1. ZrNi3 contact to c-BN (110): ML-r2SCAN with HSE06 band edges (remark: this method failed a lab check) Schottky barrier Φ_n 3.0 eV
2. Pd contact to GaN (000-1): ML-r2SCAN with HSE06 band edges (remark: this method failed a lab check) Schottky barrier Φ_n 1.5 eV
3. Ti2In5 contact to CdS (10-10): ML-r2SCAN with HSE06 band edges (remark: this method failed a lab check) Schottky barrier Φ_n 0.1 eV
4. LaGe contact to InAs (110): ML-r2SCAN with HSE06 band edges (remark: this method failed a lab check) Schottky barrier Φ_n -0.6 eV
5. Rh3Se8 contact to Si (001), with segregated In: ML-r2SCAN with HSE06 band edges (remark: this method failed a lab check) Schottky barrier Φ_n 0.4 eV
6. NiP contact to ZnO (000-1): ML-r2SCAN with HSE06 band edges (remark: this method failed a lab check) Schottky barrier Φ_n 0.0 eV
7. Au3Cu on Ge(001): ML-r2SCAN with HSE06 band edges (remark: this method failed a lab check) Schottky barrier Φ_n 0.6 eV
8. Y5Ge3 contact to c-BN (110): ML-r2SCAN with HSE06 band edges (remark: this method failed a lab check) Schottky barrier Φ_n 2.5 eV
9. Hf3Si2 contact to 6H-SiC (000-1): ML-r2SCAN with HSE06 band edges (remark: this method failed a lab check) Schottky barrier Φ_n 0.9 eV
10. Hf2Ga3 on β-Ga2O3(100): ML-r2SCAN with HSE06 band edges (remark: this method failed a lab check) Schottky barrier Φ_n 0.1 eV
11. Ni2Ge contact to c-BN (001): ML-r2SCAN with HSE06 band edges (remark: this method failed a lab check) Schottky barrier Φ_n 3.4 eV
12. Gd contact to SiGe (001): ML-r2SCAN with HSE06 band edges (remark: this method failed a lab check; 4f levels left out) Schottky barrier Φ_n 0.3 eV
13. TaB contact to Ge (001): ML-r2SCAN with HSE06 band edges (remark: this method failed a lab check) Schottky barrier Φ_n 0.6 eV
14. NbB on O-terminated diamond(001): ML-r2SCAN with HSE06 band edges (remark: this method failed a lab check) Schottky barrier Φ_n 3.5 eV
15. ZrIr2 contact to β-Ga2O3 (010): ML-r2SCAN with HSE06 band edges (remark: this method failed a lab check) Schottky barrier Φ_n 0.3 eV
16. FePt contact to GaAs (001): ML-r2SCAN with HSE06 band edges (remark: this method failed a lab check) Schottky barrier Φ_n 0.7 eV
17. Hf3Ge2 contact to SiGe (001): ML-r2SCAN with HSE06 band edges (remark: this method failed a lab check) Schottky barrier Φ_n 0.5 eV
18. RhGa contact to ZnSe (001): ML-r2SCAN with HSE06 band edges (remark: this method failed a lab check) Schottky barrier Φ_n 1.1 eV
19. LaCu2 contact to GaAs (001): ML-r2SCAN with HSE06 band edges (remark: this method failed a lab check) Schottky barrier Φ_n 0.3 eV
20. YGa2 contact to GaN (0001): ML-r2SCAN with HSE06 band edges (remark: this method failed a lab check) Schottky barrier Φ_n 1.0 eV
21. CuSe2 contact to GaN (000-1): ML-r2SCAN with HSE06 band edges (remark: this method failed a lab check) Schottky barrier Φ_n 2.2 eV
22. Ta2AlC contact to InGaAs2 (001): ML-r2SCAN with HSE06 band edges (remark: this method failed a lab check) Schottky barrier Φ_n -0.2 eV
23. YCu5 contact to Ge (111): ML-r2SCAN with HSE06 band edges (remark: this method failed a lab check) Schottky barrier Φ_n 0.4 eV
24. TiCu2Al contact to Si (001), with segregated S: ML-r2SCAN with HSE06 band edges (remark: this method failed a lab check) Schottky barrier Φ_n 0.3 eV